Machine-learning estimates, not calculations

baddeleyite-type HfO₂, pair made of a Br-on-O substitution and a vanadium interstitial by estimated HSE06 (remark: shallow levels aren't counted) → (4+/3+) CTL above the VBM 2.3 eV
alpha-Al2O3 (space group R-3c), F on O's site next to S on O's site by ML-predicted HSE06 (remark: shallow levels aren't counted) → (3+/2+) CTL above the VBM 1.27 eV
4H-SiC (space group P63mc), Pd on C's site next to interstitial O by ML-estimated HSE06 → pair binding energy for neutral pair from neutral constituents (energy released on pairing) 1.36 eV
Si, diffusion of the Ta_Si-V_Si complex, 1- charge state by surrogate r2SCAN → migration barrier 2.17 eV
alpha-quartz GeO₂, La_Ge-Sb_Ge by ML-HSE06 (remark: shallow levels aren't counted) → (0/-) CTL above the VBM 5.28 eV
wurtzite GaN (space group P63mc), Y on Ga's site next to interstitial Cu by surrogate HSE06 → pair binding energy for Fermi level in the middle of the gap (energy released on pairing) 0.28 eV
hafnium zirconium oxide HfZrO₄ (space group No. 7), Al_Hf-Ta_Zr, an ordered alloy by ML-estimated HSE06 (remark: shallow levels aren't counted) → (2-/4-) CTL below the CBM 0.25 eV